Within ML-r2SCAN+U, RaMn(TaO₄)₂ (space group C2/m, monoclinic) is found to have a magnetic ordering temperature in the mean-field approximation of 16 K.

Mg3Ca4Ag7 (space group C2/m) was studied in ML-r2SCAN, where its T_vis of a 10 nm film equals 43 %.

Within ML-r2SCAN+rVV10 and r2SCAN, Sr2ZnSbAs (space group Cmc21) is found to have a max. thickness-mode k² of 0.7 %.

Within ML-r2SCAN, MoNi₄Pt₄ (space group P1, triclinic) is found to have a resistivity × MFP along the best axis of 13 ×10⁻¹⁶ Ω m².